Machine-learning estimates for possibly hypothetical materials (not first-principles results).

We ran ML-r2SCAN, quasi-harmonic to first order on NaN3 (Pa-3) and found that its α$_V$/3 at 300 K (r2SCAN) is 39.6 ppm/°C. We ran ML-r²SCAN on Ti$_2$MnAl (I4mm, No. 107) and found that its α$_V$/3 at 300 K is 8.2 ppm/°C. We ran ML-r2SCAN+rVV10, quasi-harmonic to first order on La$_2$NiSe (Cmcm, No. 63) and found that its α$_V$/3 at 300 K (r2SCAN) is 11.6 ppm/°C. We ran ML-r²SCAN on Sc$_3$Zn$_6$WN$_3$O$_8$ (Pmm2, No. 25) and found that its α$_V$/3 at 300 K is 5.3 ppm/°C. We ran ML-r²SCAN on Co$_9$Sn$_2$Ge$_4$Sb$_3$ (Pm$\bar{3}$m, No. 221) and found that its α$_V$/3 at 300 K is 13.6 ppm/°C. We ran ML-r2SCAN, quasi-harmonic to first order on KHoAlO$_4$ (Pnma, No. 62) and found that its α$_V$/3 at 300 K (r2SCAN) is 9.0 ppm/°C. We ran ML-r2SCAN, quasi-harmonic to first order on Cd$_2$BeGeSe$_4$ (I$\bar{4}$, No. 82) and found that its α$_V$/3 at 300 K (r2SCAN) is 8.0 ppm/°C. When Hg$_3$Ga$_2$Se$_6$ (Im$\bar{3}$, No. 204) is calculated with ML-r2SCAN+rVV10, quasi-harmonic to first order, the α$_V$/3 at 300 K (r2SCAN) is 8.4 ppm/°C. We ran ML-r2SCAN+rVV10, quasi-harmonic to first order on ScMn$_{11}$V$_2$Fe$_{21}$B$_7$ (Fm$\bar{3}$m, No. 225) and found that its α$_V$/3 at 300 K (r2SCAN) is 10.2 ppm/°C. We ran ML-r²SCAN on In$_2$TiO$_5$ (Cmcm, No. 63) and found that its α$_V$/3 at 300 K is 5.5 ppm/°C. We ran ML-r2SCAN, quasi-harmonic to first order on Gd$_5$Ti$_2$Si$_5$C (Pnma, No. 62) and found that its α$_V$/3 at 300 K (r2SCAN) is 9.0 ppm/°C. We ran ML-r2SCAN, quasi-harmonic to first order on orthorhombic perovskite SrRuO$_3$ and found that its α$_V$/3 at 300 K (r2SCAN) is 8.2 ppm/°C. We ran ML-r2SCAN+rVV10, quasi-harmonic to first order on Li6Sc5In2Bi7 (P2/m) and found that its α$_V$/3 at 300 K (r2SCAN) is 17.0 ppm/°C. When Ru$_2$O$_3$ (P$\bar{4}$b2, No. 117) is calculated with ML-r²SCAN, the α$_V$/3 at 300 K is 4.9 ppm/°C. We ran ML-r²SCAN on C$_{22}$H$_{20}$CdN$_6$O$_{10}$ (P$\bar{1}$, No. 2) and found that its α$_V$/3 at 300 K is 18.1 ppm/°C. We ran ML-r²SCAN on La$_3$Y$_8$N$_{11}$ (Pbca, No. 61) and found that its α$_V$/3 at 300 K is 9.1 ppm/°C. When CsUP3O11 (P21/c) is calculated with ML-r2SCAN, quasi-harmonic to first order, the α$_V$/3 at 300 K (r2SCAN) is 11.8 ppm/°C. We ran ML-r2SCAN, quasi-harmonic to first order on LiH$_3$As$_2$O$_7$ (P1, No. 1) and found that its α$_V$/3 at 300 K (r2SCAN) is 15.8 ppm/°C. When Si$_{14}$Sn$_7$As$_3$ (P$\bar{4}$3m, No. 215) is calculated with ML-r²SCAN, the α$_V$/3 at 300 K is 5.3 ppm/°C. We ran ML-r2SCAN, quasi-harmonic to first order on NaSrCo (Cmcm, No. 63) and found that its α$_V$/3 at 300 K (r2SCAN) is 27.8 ppm/°C. We ran ML-r²SCAN on orthorhombic BiNbO$_4$ and found that its α$_V$/3 at 300 K is 5.5 ppm/°C. When MgRu$_2$In (Pm$\bar{3}$n, No. 223) is calculated with ML-r2SCAN, quasi-harmonic to first order, the α$_V$/3 at 300 K (r2SCAN) is 10.5 ppm/°C. We ran ML-r²SCAN on MgSb$_3$Te$_4$Pd$_2$C$_2$ (Cm, No. 8) and found that its α$_V$/3 at 300 K is 11.6 ppm/°C. We ran ML-r²SCAN on Sr$_3$V$_2$O$_3$S$_4$ (P6$_3$, No. 173) and found that its α$_V$/3 at 300 K is 13.1 ppm/°C.